Output of a DFT surrogate for known or invented materials (not first-principles results).

We ran ML-r2SCAN on monoclinic Ir2 O7 Y2 (C2/m) and found that its static dielectric constant is 17.

When orthorhombic N1 O5 V1 (P212121) is calculated with ML-r2SCAN+rVV10, the static dielectric constant is 8.

We ran ML-r2SCAN on orthorhombic As3 B5 Se3 (Pmm2) and found that its static dielectric constant is 9.

We ran ML-r2SCAN+U and HSE06 on monoclinic Co1 Fe7 Mn3 O37 P8 (P21/c) and found that its static dielectric constant is 11.

We ran ML-r2SCAN and r2SCAN+rVV10 on CsSmBaSe3 (P21/c) and found that its static dielectric constant is 12.

When monoclinic Mo1 N3 Sc1 (P21/m) is calculated with ML-r2SCAN, the static dielectric constant is 22.

We ran ML-r2SCANh on TiTaSbO6 (P-1) and found that its static dielectric constant is 42.

When CuVO3 (P42/mmc) is calculated with ML-r2SCAN+U and HSE06, the static dielectric constant is 19.

We ran ML-r2SCAN+U+rVV10 and HSE06 on monoclinic Cl6 Co1 Ir1 Rb1 (C2) and found that its static dielectric constant is 5.2.

When orthorhombic As3 Sc1 Sr3 (Cmce) is calculated with ML-r2SCAN and r2SCAN+rVV10, the static dielectric constant is 15.

We ran ML-r2SCAN on Al4BiSb3 (R3m) and found that its static dielectric constant is 12.

We ran ML-r2SCAN on trigonal O2 Sc1 Se1 Y1 (P3m1) and found that its static dielectric constant is 16.

When tetragonal Be1 Cd1 Te2 (P-4m2) is calculated with ML-r2SCAN and r2SCAN+rVV10, the static dielectric constant is 10.

We ran ML-r2SCAN on orthorhombic Nd1 Te6 Y3 (Imm2) and found that its static dielectric constant is 16.

We ran ML-HSE06 on hexagonal Ba1 Ga2 O4 (P63) and found that its static dielectric constant is 12.

We ran ML-r2SCAN and HSE06 on rhombohedral C10H9NO (R3) and found that its static dielectric constant is 3.6.